{"formula": "amorphous S0.47Si0.21Ge0.16Sb0.08Se0.08", "xc": "ML-r2SCAN+D3", "remark": "a learned potential made the glass", "formation energy per atom [eV per atom]": -0.37}
{"formula": "amorphous Si0.37Sr0.27La0.24Ti0.12O1.61", "xc": "ML-DFT (r2SCAN)", "remark": "a learned potential made the glass", "formation energy per atom [eV per atom]": -3.31}
{"formula": "amorphous silicon hafnium strontium oxynitride (Hf/(Si+Hf+Sr) = 0.35, Sr/(Si+Hf+Sr) = 0.15, N/(N+O) = 0.36)", "xc": "ML-DFT (r2SCAN)", "remark": "a learned potential made the glass", "formation energy per atom [eV per atom]": -2.39}
{"formula": "amorphous Sc0.53Si0.47O1.73", "xc": "ML-DFT (r2SCAN)", "remark": "a learned potential made the glass", "formation energy per atom [eV per atom]": -3.29}
{"formula": "amorphous Si0.63Mg0.26Al0.11O1.69", "xc": "ML-DFT (r2SCAN)", "remark": "a learned potential made the glass", "formation energy per atom [eV per atom]": -2.94}
{"formula": "amorphous S0.33Ge0.32Si0.26Se0.09", "xc": "ML-r2SCAN+D3", "remark": "a learned potential made the glass", "formation energy per atom [eV per atom]": -0.19}
{"formula": "amorphous Ta30Si26Sc22Al22 oxide", "xc": "ML-DFT (r2SCAN)", "remark": "a learned potential made the glass", "formation energy per atom [eV per atom]": -3.13}
{"formula": "amorphous Si75La12Mg7Ti6 oxide", "xc": "ML-DFT (r2SCAN)", "remark": "a learned potential made the glass", "formation energy per atom [eV per atom]": -3.03}
{"formula": "amorphous S0.41As0.35Ge0.24", "xc": "ML-r2SCAN+D3", "remark": "a learned potential made the glass", "formation energy per atom [eV per atom]": -0.09}
{"formula": "amorphous Si88Ta12 oxynitride with 22% N", "xc": "ML-DFT (r2SCAN)", "remark": "a learned potential made the glass", "formation energy per atom [eV per atom]": -2.41}
{"formula": "amorphous Si0.76Ta0.18Ti0.06O2.09", "xc": "ML-DFT (r2SCAN)", "remark": "a learned potential made the glass", "formation energy per atom [eV per atom]": -2.94}
{"formula": "amorphous silicon lanthanum tantalum oxynitride (La/(Si+La+Ta) = 0.25, Ta/(Si+La+Ta) = 0.2, N/(N+O) = 0.12)", "xc": "ML-DFT (r2SCAN)", "remark": "a learned potential made the glass", "formation energy per atom [eV per atom]": -2.89}
{"formula": "amorphous Se0.71As0.17Ge0.12", "xc": "ML-r2SCAN+D3", "remark": "a learned potential made the glass", "formation energy per atom [eV per atom]": -0.06}
{"formula": "amorphous tantalum aluminum oxynitride (Al/(Ta+Al) = 0.17, N/(N+O) = 0.2)", "xc": "ML-DFT (r2SCAN)", "remark": "a learned potential made the glass", "formation energy per atom [eV per atom]": -2.47}
{"formula": "amorphous Se0.57Sb0.19Te0.17Si0.07", "xc": "ML-r2SCAN+D3", "remark": "a learned potential made the glass", "formation energy per atom [eV per atom]": -0.13}
{"formula": "amorphous S0.53As0.28Sb0.13Ge0.06", "xc": "ML-r2SCAN+D3", "remark": "a learned potential made the glass", "formation energy per atom [eV per atom]": -0.12}